cobalt aluminide (110)/aluminum fluoride (11−20) was studied in ML-r²SCAN+rVV10 with HSE06 band edges, where its electron injection barrier equals 2.3 eV.

copper(001)/calcium tungstate (001) was studied in ML-r²SCAN+rVV10 with HSE06 band edges, where its electron injection barrier equals 1.1 eV.

nickel(111)/cadmium fluoride (111) was studied in ML-r²SCAN+rVV10 with HSE06 band edges, where its electron injection barrier equals 0.5 eV.

platinum(001)/calcium oxide (001) was studied in ML-r²SCAN+rVV10 with HSE06 band edges, where its electron injection barrier equals 3.1 eV.

Cu3Au(111) on Sc2O3(110) (bixbyite structure) was studied in ML-r²SCAN+rVV10 with HSE06 band edges, where its electron injection barrier equals 2.5 eV.

Within ML-r²SCAN+rVV10 with HSE06 band edges, hafnium(0001)/strontium oxide (001) is found to have an electron injection barrier of 0.6 eV.

bismuth(0001)/calcium fluoride (110) was studied in ML-r²SCAN+rVV10 with HSE06 band edges, where its electron injection barrier equals 5.0 eV.

bismuth(0001)/Sr-terminated strontium hafnate (101) was studied in ML-r²SCAN+rVV10 with HSE06 band edges, where its electron injection barrier equals 3.5 eV.